Estimates for ideal, clean interfaces

| Crystal | Functional | Remark | Work of separation [J m-2] |
|---|---|---|---|
| tetragonal CuAl₂ (211) on a zinc-blende ZnTe (100) substrate | ML-predicted r2SCAN+rVV10 | this method failed a lab check: work of separation | 0.92 |
| orthorhombic Ag₂BaSnS₄ (001) on a tetragonal Zr₃GeO₈ (001) substrate | ML-predicted r2SCAN+rVV10 | - | 0.67 |
| P63/mmc Ti(0001) on Fd-3m PrPt2(110) | ML-predicted r2SCAN+rVV10 | - | 4.22 |
| cubic V₃Sn (100) on a rhombohedral KYS₂ (0001) substrate | ML-predicted r2SCAN+rVV10 | this method failed a lab check: work of separation | 0.29 |
| L12 Ni₃Si (110) on a TaN (10-10) (P-62m) substrate | ML-predicted r2SCAN+rVV10 | - | 4.32 |
| cubic Li₂AgSb (110) on a cubic RbAu (110) substrate | ML-predicted r2SCAN+rVV10 | - | 0.75 |
| fcc Rh (100) on a cubic CuI (111)B substrate | ML-predicted r2SCAN+rVV10 | this method failed a lab check: work of separation | 1.72 |
| cubic CoGa (110) on a cubic InP (110) substrate | ML-predicted r2SCAN+rVV10 | this method failed a lab check: work of separation | 1.78 |
| orthorhombic Cu₂SnTe₃ (101) on a fcc Rh (111) substrate | ML-predicted r2SCAN+rVV10 | - | 2.42 |
| orthorhombic SrSn (010) on a tetragonal Sm₂O₂Te (101) substrate | ML-predicted r2SCAN+rVV10 | this method failed a lab check: work of separation | 0.7 |
| hexagonal Mg (0001) on a tetragonal NbAs (103) substrate | ML-predicted r2SCAN+rVV10 | - | 1.61 |
| tetragonal Mo₃B₂ (201) on a fcc Ag (100) substrate | ML-predicted r2SCAN+rVV10 | - | 2.53 |
| fcc Th (100) on an orthorhombic CaMnO₃ (010) substrate | ML-predicted r2SCAN+rVV10 | this method failed a lab check: work of separation | 4.29 |
| trigonal Ta₂C (01-11) on a L10 MnPt (101) substrate | ML-predicted r2SCAN+rVV10 | - | 3.69 |
| tetragonal SrGa₄ (112) on a cubic KCl (110) substrate | ML-predicted r2SCAN+rVV10 | this method failed a lab check: work of separation | 0.5 |
| hexagonal Nb₃Te₄ (10-10) on a β-SiB₃ (010) substrate | ML-predicted r2SCAN+rVV10 | this method failed a lab check: work of separation | 1.6 |